# Values estimated by a neural network for possibly hypothetical materials (not simulated directly)

* ZnSe (001) with a HfW2 overlayer: ML-r²SCAN interfacial energy γ 0.68 J m⁻²
* Ge (110) with a Lu5Si3 overlayer: ML-r²SCAN interfacial energy γ -0.24 J m⁻²
* Ge (001) with a ReB2 overlayer: ML-r²SCAN interfacial energy γ 2.70 J m⁻²
* AlP (001) with an ErH2 overlayer: ML-r²SCAN interfacial energy γ 0.14 J m⁻²
* CuZn on AlN(000-1): ML-r²SCAN interfacial energy γ 1.86 J m⁻²
* ErH2 on α-Ga2O3(0001): ML-r²SCAN interfacial energy γ -4.71 J m⁻²
* Rh2Ge on AlN(10-10): ML-r²SCAN interfacial energy γ 2.26 J m⁻²
* VCoSi on CdTe(001): ML-r²SCAN interfacial energy γ 1.77 J m⁻²
* 4H-SiC (0001) with a HfIr3 overlayer: ML-r²SCAN interfacial energy γ 1.32 J m⁻²
* AlN (000-1) with a TiAl overlayer: ML-r²SCAN interfacial energy γ 1.69 J m⁻²
* CoAl on GaN(0001): ML-r²SCAN interfacial energy γ 1.31 J m⁻²
* O-terminated diamond (001) with a Ni3B overlayer: ML-r²SCAN interfacial energy γ -0.82 J m⁻²